Estimates from a network trained on simulations for materials that may not exist:

At the ML-hybrid DFT (HSE06) level, the monoclinic AlSi2GeN5 (110) surface (No. 3) (from the bulk band edges) shows a valence band maximum below the vacuum level of 7.00 eV.
At the ML-DFT-PBEsol level, the triclinic Fe7P12 (1-10) surface (No. 2) shows a work function Φ of 5.01 eV.
According to ML-DFT (r2SCAN), the (0001) surface of LaMg2TaN4 (P3121) has a surface energy per unit area of 1.55 J/m².
According to ML-DFT (r2SCAN), monoclinic Sc2NbCrC3 (No. 12) has a predicted Eg of 0.00 eV.
According to ML-r²SCAN+rVV10, amorphous Hf90Al5Si5 oxynitride with 42% N (remark: a learned potential made the glass) has a density ρ of 9.49 g/cm³.
According to ML-r²SCAN+rVV10, the Ca(001)–Ta-terminated TaN(0001) (ε-TaN structure) interface (remark: this method failed a lab check) has a separation work of 2.50 J/m².
According to ML-r²SCAN+rVV10, a-Y0.47Nb0.35Ta0.18O2.03 (remark: a learned potential made the glass) has an elastic modulus of 100 GPa.
At the ML-DFT (r2SCAN) level, tetragonal Yb2Y4Hf3H2Se13 (No. 141) shows a G of 32.6 GPa.